Estimated by a model fitted to DFT

Task: estimate the estimated HSE06 result for Hf-site B next to Hf-site W in monoclinic hafnia (remark: shallow levels aren't counted).
Answer: (+/2+) CTL below the CBM 5.15 eV

Q: What does ML-HSE06 give for Zr-site In next to Zr-site Ti in monoclinic zirconium dioxide (P2<sub>1</sub>/c, #14) (remark: shallow levels aren't counted)?
A: The (-/0) CTL above the VBM is 0.67 eV.

Task: estimate the ML-estimated HSE06 result for F on O's site next to Fe on Al's site in α-Al2O3 (R-3c) (remark: shallow levels aren't counted).
Answer: (2-/-) CTL above the VBM 7.58 eV

Q: What does estimated HSE06 give for C-site As next to C-site F in 4H-silicon carbide?
A: The pairing energy (As<sub>C</sub><sup>+</sup> + F<sub>C</sub><sup>-</sup> -> (As<sub>C</sub>–F<sub>C</sub>)<sup>0</sup>, energy cost of separating the pair) is 1.71 eV.

Task: estimate the ML-estimated HSE06 result for substitutional Ag next to substitutional Sn in diamond cubic silicon.
Answer: pairing energy (neutral defects, energy cost of separating the pair) 0.29 eV

Q: What does ML-predicted HSE06 give for N-site S next to a Mn interstitial in wurtzite gallium(III) nitride (remark: shallow levels aren't counted)?
A: The (0/+) CTL above the VBM is 3.2 eV.

Q: What does surrogate HSE06 give for Hf-site Mg next to a Mn interstitial in ordered Hf<sub>0.5</sub>Zr<sub>0.5</sub>O<sub>2</sub> (Pc, #7) (an ordered alloy)?
A: The pairing energy (n-type limit, E<sub>F</sub> = E<sub>c</sub>, energy cost of separating the pair) is -0.16 eV.

Q: What does ML-HSE06 give for Si on N's site next to Y on Al's site in wurtzite AlN (P63mc) (remark: shallow levels aren't counted)?
A: The (+/2+) CTL above the VBM is 1.57 eV.

Task: estimate the surrogate HSE06 result for La on Mo's site next to Nb on Mo's site in 2H-MoS2 (P63/mmc) (remark: shallow levels aren't counted).
Answer: (-/0) CTL above the VBM 0.44 eV

Q: What does ML-predicted HSE06 give for B migration by the interstitial mechanism in GeO2 (P42/mnm) (rutile, charge -1)?
A: The migration barrier is 1.75 eV.